Estimated by a model fitted to DFT

Formula, Functional, Remark, Result
Pm-3m LaZn(110) on Pm-3m NiAl(110), ML-estimated r2SCAN+rVV10, -, work per unit area to separate the interface into two free surfaces 2.34 J m-2
Co₂MnGa(110) [Fm3̄m]/KPrTe₂(101̄4) [R3̄m], ML-estimated r2SCAN+rVV10, this method failed a lab check: work of separation, work per unit area to separate the interface into two free surfaces 1.2 J m-2
C2/m Ni3Sn4(20-1) on Fm-3m HfN(100), ML-estimated r2SCAN+rVV10, -, work per unit area to separate the interface into two free surfaces 2.03 J m-2
P63/mcm Hf5Al3N(10-10) on Fm-3m Pt(100), ML-estimated r2SCAN+rVV10, -, work per unit area to separate the interface into two free surfaces 6.18 J m-2
Ni₃Se₂(101̄1) [R32]/Ti₅Si₄(001) [P4₁2₁2], ML-estimated r2SCAN+rVV10, -, work per unit area to separate the interface into two free surfaces 2.58 J m-2
LaRh₂(110) [Fd3̄m]/BiFeO₃(112̄0) [R3c], ML-estimated r2SCAN+rVV10, this method failed a lab check: work of separation, work per unit area to separate the interface into two free surfaces 3.15 J m-2
TiRe(111) [Pm3̄m]/HoRh(110) [Pm3̄m], ML-estimated r2SCAN+rVV10, -, work per unit area to separate the interface into two free surfaces 3.65 J m-2
Cr₅B₃(112) [I4/mcm]/CuS(0001) [P6₃/mmc], ML-estimated r2SCAN+rVV10, -, work per unit area to separate the interface into two free surfaces 3.51 J m-2
Sr₂Nb₅O₉(001) [P4/mmm]/Sn(110) [I4₁/amd], ML-estimated r2SCAN+rVV10, -, work per unit area to separate the interface into two free surfaces 1.18 J m-2
Cmc21 Bi2GeO5(100) on I-4 Cu2ZnSnS4(001), ML-estimated r2SCAN+rVV10, -, work per unit area to separate the interface into two free surfaces 0.86 J m-2
CuZn(110) in contact with Bi₂O₃(010) (bismite type), ML-estimated r2SCAN+rVV10, this method failed a lab check: a work of adhesion's change between two substrates, reversible work per unit area to separate the interface into two free surfaces 0.63 J m-2
CsPbCl₃(110) [Pm3̄m]/AlGaAs₂(112) [P4̄m2] [zincblende (110)], ML-estimated r2SCAN+rVV10, -, work per unit area to separate the interface into two free surfaces 0.61 J m-2
Pd(111) [Fm3̄m]/Co₂MnSn(111) [Fm3̄m], ML-estimated r2SCAN+rVV10, -, work per unit area to separate the interface into two free surfaces 4.21 J m-2
Mo₃Te₄(101̄1) [R3̄]/LaNi₂(110) [Fd3̄m], ML-estimated r2SCAN+rVV10, -, work per unit area to separate the interface into two free surfaces 1.94 J m-2
La(001) in contact with Al-ended AlB₂(0001) (aluminium diboride type), ML-estimated r2SCAN+rVV10, "this method has passed no lab check, and failed one on pairs that react", reversible work per unit area to separate the interface into two free surfaces 2.07 J m-2
I4/m Nb5Se4(110) on Pm-3m YbPd(110), ML-estimated r2SCAN+rVV10, -, work per unit area to separate the interface into two free surfaces 1.44 J m-2